A fitted model's guesses for possibly hypothetical materials (not calculations):

Within an ML model of a dielectric-dependent hybrid + SOC, the junction between SrTiO3 and LaAlxY1−xO3 (x = 0.5) (substrate: LaYO3(001)) (remark: this method failed a lab check) is found to have a hole barrier from SrTiO3 into LaAl0.5Y0.5O3 of 0.6 eV.
Within an ML model of a dielectric-dependent hybrid + SOC, the junction between SrSnxTi1−xO3 (x = 0.5) and NaxAg1−xTaO3 (x = 0.5) (substrate: YInO3(001)) (remark: this method failed a lab check) is found to have a hole barrier from SrSn0.5Ti0.5O3 into Na0.5Ag0.5TaO3 of -0.7 eV.
the junction between Sr0.5Pb0.5Zr0.75Hf0.25O3 and LaGaxSc1−xO3 (x = 0.25) (substrate: K0.5Ag0.5TaO3(001)) was studied in an ML model of a dielectric-dependent hybrid + SOC (remark: this method failed a lab check), where its hole barrier from Sr0.5Pb0.5Zr0.75Hf0.25O3 into LaGa0.25Sc0.75O3 equals 0.8 eV.
Within an ML model of a dielectric-dependent hybrid + SOC, the junction between Ba0.5Ca0.5Hf0.25Sn0.75O3 and SrSnO3 (substrate: Ba0.5Sr0.5HfO3(001)) (remark: this method failed a lab check) is found to have a hole barrier from Ba0.5Ca0.5Hf0.25Sn0.75O3 into SrSnO3 of 0.0 eV.
Within an ML model of a dielectric-dependent hybrid + SOC, NaTaO3/SrGeO3 on SrTiO3(001) (remark: this method failed a lab check) is found to have a hole barrier from NaTaO3 into SrGeO3 of -0.5 eV.
Within an ML model of a dielectric-dependent hybrid + SOC, the junction between KxAg1−xTaO3 (x = 0.5) and AgNbO3 (substrate: NdScO3(001)) (remark: this method failed a lab check) is found to have a hole barrier from K0.5Ag0.5TaO3 into AgNbO3 of -0.6 eV.
the junction between NaxAg1−xSbO3 (x = 0.5) and SrSnxTi1−xO3 (x = 0.25) (substrate: KTaO3(001)) was studied in an ML model of a dielectric-dependent hybrid + SOC (remark: this method failed a lab check), where its hole barrier from Na0.5Ag0.5SbO3 into SrSn0.25Ti0.75O3 equals 0.5 eV.
the junction between PbTiO3 and LaInO3 (substrate: LaAl0.5Lu0.5O3(001)) was studied in an ML model of a dielectric-dependent hybrid + SOC (remark: this method failed a lab check), where its hole barrier from PbTiO3 into LaInO3 equals 1.0 eV.
the junction between LaAlxGa1−xO3 (x = 0.25) and Ba0.5Sr0.5Hf0.25Ti0.75O3 (substrate: Sr0.5Pb0.5Zr0.25Ti0.75O3(001)) was studied in an ML model of a dielectric-dependent hybrid + SOC (remark: this method failed a lab check), where its hole barrier from LaAl0.25Ga0.75O3 into Ba0.5Sr0.5Hf0.25Ti0.75O3 equals 0.0 eV.
Within an ML model of a dielectric-dependent hybrid + SOC, the junction between BaxSr1−xTiO3 (x = 0.5) and CaTiO3 (substrate: Sr0.5Pb0.5TiO3(001)) (remark: this method failed a lab check) is found to have a hole barrier from Ba0.5Sr0.5TiO3 into CaTiO3 of 0.2 eV.
Within an ML model of a dielectric-dependent hybrid + SOC, the junction between LaxBi1−xLuO3 (x = 0.5) and K0.5Ag0.5Nb0.75Sb0.25O3 (substrate: Ba0.5Ca0.5SnO3(001)) (remark: this method failed a lab check) is found to have a hole barrier from La0.5Bi0.5LuO3 into K0.5Ag0.5Nb0.75Sb0.25O3 of 0.9 eV.
Within an ML model of a dielectric-dependent hybrid + SOC, Sr0.5Pb0.5SnO3/BaSnO3 on Ba0.5Sr0.5Hf0.75Ti0.25O3(001) (remark: this method failed a lab check) is found to have a hole barrier from Sr0.5Pb0.5SnO3 into BaSnO3 of 0.9 eV.